crystalline Zr₃Mg/HfO₂ gate stack, with 7 interfacial O atoms per nm² / ML-r²SCAN (remark: a learned potential made the glass; this method failed a lab check) / WF_eff 3.48 eV
AlSb/AlGaAs (Al content 43.75%) heterostructure, (001) orientation, at the in-plane lattice constant of GaAs / ML-HSE06 + spin-orbit coupling (remark: this method failed a lab check) / VBO (AlSb relative to Al₀.₄₃₇₅Ga₀.₅₆₂₅As) 0.97 eV
Cu₂SrSiSe₂S₂ in C2, (001) slab, from the bulk band edges / ML-HSE06 / E_vac − E_VBM 5.35 eV
YCuF6 in R-3, (11-26) surface / ML-r²SCAN / E_vac − E_VBM 8.84 eV